README: all listed values are machine-learned estimates of what the stated method would give and should not be cited as calculations or measurements. Some random noise has been added.

The binding energy (neutral defects, positive means attraction) that ML-predicted HSE06 assigns to In substituting for Ge adjacent to Ru substituting for Ge in rutile GeO2 (#136) is about 0.56 eV.
With exchange and correlation described by ML-predicted HSE06, the neutral-state binding energy for the nearest-neighbour configuration of the fluorine-on-Se substitution and the oxygen-on-Se substitution in WSe$_2$ monolayer is 0.7 eV.
The binding energy (positive if they attract) (between neutral defects) for a C_Te-Ta_Zn pair in ZnTe (F-43m), according to ML-predicted HSE06, is 3.5 eV.
The ML-predicted HSE06 E_bind for neutral pair from neutral constituents (positive = bound) for silicon-site vanadium next to oxygen-site arsenic in sinoite (disilicon dinitride oxide) is 4.0 eV.
Within the ML-predicted HSE06 approximation, the binding energy (> 0 is attractive) for neutral defects for interstitial F paired with substitutional P on the O site in rutile O$_{2}$Ti (P4$_{2}$/mnm) takes the value 3.2 eV.
Applied to Sb on O's site next to W on Ti's site in anatase TiO2 (I41/amd), ML-predicted HSE06 gives the complex binding energy for neutral pair from neutral constituents (energy released on pairing) as -0.48 eV.
According to ML-predicted HSE06, the pairing energy (isolated defects minus complex) for neutral pair from neutral constituents for As on O's site next to interstitial Zn in bixbyite In2O3 (Ia-3) equals 1.8 eV.
With ML-predicted HSE06, the binding energy for neutral defects (energy released on pairing) for C on N's site next to interstitial Zn in BN (F-43m) is about 4.46 eV.
At the ML-predicted HSE06 level, the Eb (positive = bound) for neutral pair from neutral constituents for Va_{Ce}–La_{Ce} in ceria (ceric oxide) (Fm-3m) is about -0.5 eV.
Method: ML-predicted HSE06; property: binding energy (positive if they attract) (between neutral defects); structure: the Mg-Zn pair (Mg_C–Zn_C) in cubic diamond (carbon); value: 3.7 eV.
Question: For Bi on O's site next to interstitial Ni in α-Al2O3 (R-3c), what is the binding energy (positive if they attract) (between neutral defects) in ML-predicted HSE06? Answer: 4.9 eV.
In the ML-predicted HSE06 description of an extra zirconium atom on the monolayer as a nearest neighbour of carbon occupying one Mo site in MoTe$_2$ monolayer, the pair stabilization energy (energy saved by combining two neutral defects into a neutral complex) is about 4.70 eV.
ML-predicted HSE06 binding energy (positive if they attract) (between neutral defects) for the F_O–Si_O center in ferroelectric orthorhombic HfO₂: 1.88 eV.
What does ML-predicted HSE06 give for the pairing energy for neutral defects (positive if bound) of a vacancy of Zn next to Cr on Zn's site in zinc-blende ZnS (F-43m)? 3.67 eV.
Estimated association energy (neutral pair from neutral constituents, positive means attraction) for Ag(i)–Cl(i) in gallium monophosphide (ML-predicted HSE06): 1.69 eV.
